These calculated values have been blurred a little, so none is exact

formula, symmetry, case, functional, remark, result
GeO2, P3121, "interstitially diffusing Ca in charge state +2, α-quartz", approximate r2SCAN, -, activation energy for migration (along [0 0 1]) 0.12 eV
LaAlO3, -, "interstitially diffusing Mo in the +2 charge state, rhombohedral, unpaired electrons: 4", approximate HSE06, "If the spin changes on the way, to 2 unpaired electrons, the barrier in r2SCAN could be as low as 0.89 eV; If the spin changes on the way, to 2 unpaired electrons, the barrier in HSE06 could be as low as 0.89 eV; If the spin changes on the way, to 0 unpaired electrons, the barrier in r2SCAN in the smaller cell could be as low as 1.03 eV; In r2SCAN, in the smaller cell, this record's own spin lies at only 1.24 eV at the highest saddle of the path with 0 unpaired electrons", rate-limiting migration barrier (in all three dimensions) 2.14 eV